Values estimated by a neural network for known or invented materials:

CaNa2ZrF8 (space group Pmmm) was studied in ML-r2SCAN, where its effective mass (holes) equals 5.7 m0. Within ML-r²SCAN+rVV10, Cs6PbBr8 (space group R-3, no. 148) is found to have an electron effective mass of 2.70 m0. amorphous Sn46In28Zr26 oxide was studied in ML-r²SCAN+rVV10 (remark: a learned potential made the glass), where its density equals 6.34 g/cm^3. Within ML-r²SCAN+rVV10 with HSE06 band edges, the CuAl2 (110)/Gd2Ti2O7 (110) interface (remark: this method failed a lab check; 4f levels left out) is found to have an n-type SBH of 0.48 eV. Ir3Pt5P3 (space group P1, no. 1) was studied in ML-r2SCAN, where its K0 equals 234 GPa. Within ML-r²SCAN with HSE06 band edges, the point defect Gd(Ti) in Al4TiO8 (space group C2/m, no. 12) (in the growth that favours it most) (remark: further charges may be stable) is found to have a defect formation energy at mid-gap of 2.89 eV. Mn2AlGe2(105) (space group P4/mmm, no. 123) was studied in ML-RPBE, where its E_ads of CH3 (RPBE) equals 0.56 eV. Within ML-RPBE, Fe3W2O4F8(010) (space group Cc, no. 9) is found to have an E_ads of CO (RPBE) of -0.77 eV.